Estimated by a model fitted to DFT

crystal  theory  remark  result
CrB4(101) on a Pa(110) substrate  surrogate r2SCAN+rVV10  -  work of separation per unit area 4.18 J m-2
Ti3InN(110) on a Cu6Sn5(100) substrate  surrogate r2SCAN+rVV10  -  work of separation per unit area 3.31 J m-2
Fd-3m NdPt2(100) on I-42d MgSiAs2(101)  surrogate r2SCAN+rVV10  this method failed a lab check: work of separation  work of separation per unit area 2.3 J m-2
Pnma Cr3C(011) on I41/a CaWO4(001)  surrogate r2SCAN+rVV10  this method failed a lab check: work of separation  work of separation per unit area 1.89 J m-2
I41md NbP(101) on I41/amd Sn(110)  surrogate r2SCAN+rVV10  -  work of separation per unit area 1.95 J m-2
YP(100) on a CdAs2(100) substrate  surrogate r2SCAN+rVV10  this method failed a lab check: work of separation  work of separation per unit area 0.82 J m-2
TiSe(10-10) on a NiSi2(111) substrate  surrogate r2SCAN+rVV10  -  work of separation per unit area 1.3 J m-2
LaYO3(001) on a cubic ZrO2(110) substrate  surrogate r2SCAN+rVV10  -  work of separation per unit area 2.49 J m-2
SrN2O6(110) on a Cu2SiSe3(010) substrate  surrogate r2SCAN+rVV10  -  work of separation per unit area 0.38 J m-2
W(110)/LiCl(001) interface  surrogate r2SCAN+rVV10  this method failed a lab check: a work of adhesion's change between two substrates  interface separation energy 0.36 J m-2
Au(001) on NaTaO3(010) (orthorhombic perovskite structure)  surrogate r2SCAN+rVV10  this method failed a lab check: a work of adhesion's change between two substrates  interface separation energy 0.62 J m-2
LiPd(0001) on a Mg2PN3(100) substrate  surrogate r2SCAN+rVV10  this method failed a lab check: work of separation  work of separation per unit area 1.11 J m-2
Bi2Ru2O7(111) on a t-ZrO2(101) substrate  surrogate r2SCAN+rVV10  this method failed a lab check: work of separation  work of separation per unit area 2.26 J m-2
PrHg(111) on an YMg(100) substrate  surrogate r2SCAN+rVV10  -  work of separation per unit area 2 J m-2
R-3m NaYS2(10-14) on I-42d ZnSnP2(110)  surrogate r2SCAN+rVV10  -  work of separation per unit area 0.64 J m-2
YSe(100) on a MgAu(100) substrate  surrogate r2SCAN+rVV10  -  work of separation per unit area 1.48 J m-2
PtSn2(111) on a Na(110) substrate  surrogate r2SCAN+rVV10  -  work of separation per unit area 1.25 J m-2
Ti5Si3(10-10) on a TlCl(100) substrate  surrogate r2SCAN+rVV10  this method failed a lab check: work of separation  work of separation per unit area 1.03 J m-2
Zr3Al3C5(0001) on a PmPo(100) substrate  surrogate r2SCAN+rVV10  -  work of separation per unit area 1.4 J m-2
Ir(110) on a CaSnF6(01-12) substrate  surrogate r2SCAN+rVV10  this method failed a lab check: work of separation  work of separation per unit area 0.69 J m-2
Ir(111)/ScPO4(100) interface  surrogate r2SCAN+rVV10  this method failed a lab check: a work of adhesion's change between two substrates  interface separation energy 0.66 J m-2
LiO(10-10) on a SrMg2N2(0001) substrate  surrogate r2SCAN+rVV10  -  work of separation per unit area 1.01 J m-2
PbI2(0001) on a TlErS2(0001) substrate  surrogate r2SCAN+rVV10  -  work of separation per unit area 0.18 J m-2
ScAl3(110) on a BiInO3(100) substrate  surrogate r2SCAN+rVV10  this method failed a lab check: work of separation  work of separation per unit area 2.51 J m-2
Ni(111)/Mo2N(101) interface  surrogate r2SCAN+rVV10  this method has passed no lab check, and failed one on pairs that react  interface separation energy 3.68 J m-2
CuZn(110)/B-terminated TiB2(0001) interface  surrogate r2SCAN+rVV10  this method has passed no lab check, and failed one on pairs that react  interface separation energy 3.68 J m-2
P63cm GdInO3(11-20) on R-3m RbSmO2(0001)  surrogate r2SCAN+rVV10  -  work of separation per unit area 0.45 J m-2
Ba2ZnAs2(110) on a TeO2(110) substrate  surrogate r2SCAN+rVV10  -  work of separation per unit area 1.45 J m-2
Sr(001)/MoN-terminated MoN(11−20) interface  surrogate r2SCAN+rVV10  this method has passed no lab check, and failed one on pairs that react  interface separation energy 1.79 J m-2
In(101)/PbWO4(101) interface  surrogate r2SCAN+rVV10  this method failed a lab check: a work of adhesion's change between two substrates  interface separation energy 0.45 J m-2
TbZn(110) on an YNi2(111) substrate  surrogate r2SCAN+rVV10  -  work of separation per unit area 2.64 J m-2
P-6m2 WC(11-20) on P-3m1 SiTe2(0001)  surrogate r2SCAN+rVV10  -  work of separation per unit area 1.83 J m-2